ML estimates for real and hypothetical materials

Ti2Ga on top of H-terminated diamond (110) by ML-r²SCAN → energy per unit interface area 0.92 J/m²
rhombohedral RbHoSe2 (0001)/cubic TiPtGe (100) heterojunction by ML-r2SCAN+rVV10 with HSE06 band edges (remark: 4f levels left out) → valence band discontinuity ΔE_v (positive if higher in RbHoSe2) 0.55 eV
Al (P6_3/mmc, hexagonal), isolated Mn solute atom by ML-r²SCAN → solution energy E_sol (elemental solute reference) -0.52 eV
amorphous Si40Zn38Se22 oxide by ML-r2SCAN+rVV10 (remark: a learned potential made the glass) → ΔE_form -2.16 eV atom⁻¹
MgTi2NiMoW2C7 (R3m) by ML-r²SCAN → electron-phonon resistivity at 300 K 76 μΩ·cm
amorphous As18Ge16Se48Te18 by ML-r2SCAN+rVV10 (remark: a learned potential made the glass) → density (d) 4.56 g/cm3
Nb3SbS6 (Cm, monoclinic) by ML-r2SCAN+rVV10 → G-modulus 37.1 GPa
UTeO6 (P2_1/c, monoclinic) by ML-HSE06 → electronic part of the relative permittivity (ε_el) 4.12
amorphous Ta44Y29Si27 oxide by ML-r²SCAN (remark: a learned potential made the glass) → zero-frequency dielectric constant 13.5
Tl2GeO5 (C2/c), Ge and Tl on each other's sites, charge: 0 by ML-r²SCAN → formation energy of a close antisite pair 1.70 eV
2L-Ta2CuF12 by ML-r2SCAN+rVV10 (remark: this method failed a lab check) → ideal work of separation 0.287 J/m²
a-Si0.69Al0.19La0.12O1.041N0.536 by ML-r2SCAN+rVV10 (remark: a learned potential made the glass) → ΔE_form -2.41 eV atom⁻¹